These calculated values have been blurred a little, so none is exact.

Question: For the Zn$_\text{Al}$–Y$_\text{Al}$ complex in corundum (Al$_{2}$O$_{3}$), what is the double donor level (2+/+) above E$_{v}$ in approximate hybrid DFT (HSE06)? Answer: -0.3 eV.
If approximate PBE0 is used for the Hf$_\text{Zr}$–C$_\text{O}$ complex in monoclinic ZrO$_{2}$ (P2$_{1}$/c) (remark: C_O–Hf_Zr(+6) may not be converged), the resulting transition level (6+/4+) above E$_{v}$ is about 3.0 eV.
Note on the Ca$_\text{Al}$–Ca$_\text{Al}$ complex in corundum (Al$_{2}$O$_{3}$): double acceptor level (-/2-) above E$_{v}$ with approximate PBE0 is about 2.3 eV.
Going by approximate PBE0, the acceptor level (0/-) above E$_{v}$ for the F$_\text{i}$–C$_\text{O}$ complex in m-ZrO$_{2}$ (remark: C_O–F_i(0) can rearrange into a lower defect; the host may rearrange around C_O–F_i(0); C_O–F_i(-1) can rearrange into a lower defect; the host may rearrange around C_O–F_i(-1); C_O–F_i can rearrange into a lower defect) should be 3.76 eV.
The approximate PBE0 data give the donor level (+/0) above E$_{v}$ for the Sc$_\text{Al}$–Hf$_\text{Al}$ complex in wurtzite AlN as 5.15 eV.
Applied to Mg on Si's site in α-quartz SiO2 (P3221) (remark: the host may rearrange around Mg_Si(0)), approximate DFT (r2SCAN) gives the acceptor level (0/-) above E$_{v}$ as about 1.4 eV.
The approximate DFT (r2SCAN) number for the double acceptor level (-/2-) above E$_{v}$ of Si on B's site next to a vacancy of B in BN (F-43m) is 2.1 eV.
The approximate PBE0 data give the double acceptor level (-/2-) above E$_{v}$ for the V$_\text{O}$–Nb$_\text{Zr}$ complex in baddeleyite (ZrO$_{2}$) as about 4.84 eV.
As for the O$_\text{i}$–Si$_\text{Hf}$ complex in monoclinic HfO$_{2}$ (P2$_{1}$/c) (remark: some electrons of Si_Hf–O_i(-4) may be the host's own; Si_Hf–O_i(-4) may not be converged), the transition level (2-/4-) above E$_{v}$ with approximate hybrid DFT (HSE06) comes out at about 5.95 eV.
For Si on Al's site next to a vacancy of O in alpha-Al2O3 (R-3c) (remark: Si_Al–v_O can rearrange into a lower defect), the transition level (+/-) above E$_{v}$ expected from approximate DFT (r2SCAN) is 5.85 eV.
The entry for the H$_\text{i}$–N$_\text{O}$ complex in bixbyite In$_{2}$O$_{3}$ (remark: N_O–H_i(+4) may not be converged) records the approximate hybrid DFT (HSE06) transition level (4+/3+) above E$_{v}$ as 0.14 eV.
What does approximate PBE0 give for the transition level (6+/4+) above E$_{v}$ of the N$_\text{O}$–Al$_\text{Si}$ complex in hafnon (HfSiO$_{4}$) (remark: Al_Si–N_O(+6) has rearranged away from the named sites; Al_Si–N_O(+6) may not be converged; Al_Si–N_O(+4) has rearranged away from the named sites)? about 0.7 eV.
Approximate DFT (r2SCAN) | the Ca$_\text{Al}$–Ca$_\text{Al}$ complex in wurtzite AlN (P6$_{3}$mc) | donor level (+/0) above E$_{v}$ | about -0.22 eV
In approximate DFT (r2SCAN), the transition level (3-/4-) above E$_{v}$ associated with the Ti$_\text{Al}$–C$_\text{Al}$ complex in alpha-Al$_{2}$O$_{3}$ (remark: C_Al–Ti_Al(-3) has rearranged away from the named sites; C_Al–Ti_Al(-4) has rearranged away from the named sites; the host may rearrange around C_Al–Ti_Al(-4)) is about 5.47 eV.
Note that the approximate hybrid DFT (HSE06) double acceptor level (-/2-) above E$_{v}$ for Si on Ga's site next to a vacancy of In in CuAu-I ordered InGaAs2 (P-4m2, an ordered alloy) (remark: Si_Ga–v_In(-1) can rearrange into a lower defect; Si_Ga–v_In(-2) can rearrange into a lower defect; Si_Ga–v_In can rearrange into a lower defect) is about 1.00 eV.
Approximate PBE0 | N on O's site next to Ti on Hf's site in HfZrO4 (Pc, an ordered alloy) | transition level (3+/+) above E$_{v}$ | about 2.7 eV
